ML estimates:

With ML-r²SCAN+rVV10, we obtain for the trigonal Te(10-10)/orthorhombic BaZnOS(110) interface (remark: this method failed a lab check) a work of separation (WoS) of 0.6 J/m2.
Calculations on the ScCo/O-terminated diamond(100) metal-semiconductor junction with ML-r²SCAN with HSE06 band edges (remark: this method failed a lab check) yield an electron barrier height of 3.8 eV.
With ML-DFT-HSE06, we obtain for Mn2Si3Sn6BO16 [P1] a predicted energy gap of 2.8 eV.
Calculations on PrPd3Pt2 [C2/m, #12] with ML-DFT-r2SCAN yield an E_form of -0.6 eV atom⁻¹.
With ML-r²SCAN with HSE06 band edges, we obtain for a phosphorus dopant on a sulfur site in Cu2AlBS4 [I-4, #82] (in the growth environment that most promotes this defect) (remark: further charges may be stable) an energy of defect formation with the Fermi level at the gap centre of 1.0 eV.
Calculations on LiY5W12O32 [P2/m, #10] with ML-DFT-r2SCAN yield an electronic dielectric permittivity ε_el (r2SCAN meta-GGA) of 5.5.
Calculations on a Cu(111) contact to 1L-MoS2 with ML-r²SCAN+rVV10 yield an unrelaxed interfacial cleavage energy of 1.0 J/m2.
With ML-DFT-HSE06, we obtain for an arsenic dopant on a germanium site in Sr7GeN6 [Pbcn, #60] (remark: further charges may be stable) a donor level (+1/0) above E_v of 2.1 eV.